Estimated by a model fitted to DFT

crystal; space group; system; functional; remark; result
zinc-blende GaAs; F-43m; single Cu atom replacing Ga directly beside a single Al atom replacing Ga; surrogate HSE06; -; binding energy (positive if they attract) (Al_Ga(0) + Cu_Ga(0) → Al_Ga–Cu_Ga(0)) 0 eV
B4 ZnO; -; Cu_i-H_i complex; ML-estimated HSE06; -; binding energy in the neutral charge state -0.16 eV
monoclinic HfO2; P21/c; Ti occupying one Hf site in the first coordination shell of Nb occupying one Hf site; ML-HSE06; -; binding energy of the pair in charge state -2 -0.17 eV
diamond cubic Si; Fd-3m; Pd at a Si site paired with an extra, interstitial Si atom; ML-predicted HSE06; -; binding energy (positive if they attract) (Pd_Si(0) + Si_i(0) → Pd_Si–Si_i(0)) 2.47 eV
monoclinic ZrO2; -; Si_Zr-K_i complex; estimated HSE06; -; binding energy (positive if they attract) (Si_Zr(-1) + K_i(+1) → Si_Zr–K_i(0)) 0.92 eV
4H-SiC; -; Sc substituting for Si in the first coordination shell of the Zn_C substitutional defect; ML-estimated HSE06; -; energy released by the reaction Sc_Si(0) + Zn_C(+2) → Sc_Si–Zn_C(+2) 1.46 eV
β-Si3N4; P63/m; substitutional Ga on the Si sublattice paired with Li on the Si site; estimated HSE06; shallow levels aren't counted; transition level above valence band (-2/-3) 2.46 eV
sphalerite (ZnS); -; complex of Na occupying one Zn site and a single C atom replacing Zn at nearest-neighbour separation; surrogate HSE06; shallow levels aren't counted; -1/-3 thermodynamic level (from VBM) 3.26 eV
Ga2O3; C2/m; migration of interstitial strontium, β-phase, charge +2; ML-estimated r2SCAN; -; hopping barrier for long-range diffusion 0.87 eV
Al2O3; R-3c; P_O-V_O pair [0], corundum; ML-predicted r2SCAN; -; long-range migration barrier 3.91 eV
InGaZnO4; P2/m; Mg substituting for Zn adjacent to one O atom in an interstitial position, an ordered alloy; estimated HSE06; shallow levels aren't counted; transition level above valence band (+1/0) 0.68 eV
α-quartz SiO2; -; one Se atom in place of a host O atom directly beside C on the Si sublattice; ML-HSE06; shallow levels aren't counted; E(+2/+1) − E_VBM 1.31 eV
zircon-type HfSiO4; -; single B atom replacing Si with one Lu atom in place of a host Si atom as its nearest neighbour; ML-predicted HSE06; shallow levels aren't counted; transition level above valence band (+2/+1) 0.18 eV
zinc-blende InP; F-43m; Al on In's site next to interstitial Mn; ML-predicted HSE06; shallow levels aren't counted; E_C − ε(+2/+1) 0.87 eV
rutile TiO2; -; C_Ti-Co_i pair; ML-predicted HSE06; -; binding energy (positive if they attract) (C_Ti(0) + Co_i(+1) → C_Ti–Co_i(+1)) 0.96 eV
diamond; -; B_C-Cu_i complex; ML-estimated HSE06; shallow levels aren't counted; thermodynamic 0/-1 level above the valence band 4.76 eV
AlN; -; Se_N-V_N pair, q = +2, wurtzite; ML-r2SCAN; -; diffusion barrier 4.89 eV
rutile GeO2; P42/mnm; P occupying one O site directly beside substitutional Li on the Ge site; estimated HSE06; shallow levels aren't counted; transition level above valence band (0/-1) 2.69 eV
zinc-blende ZnSe; -; Mg replacing a Zn atom next to the Zn vacancy; ML-predicted HSE06; shallow levels aren't counted; 0/-1 thermodynamic level (from VBM) 0.65 eV
h-BN; P63/mmc; complex of N substituting for B and a Co_i interstitial; estimated HSE06; -; binding energy at E_F = the conduction band's bottom 2.84 eV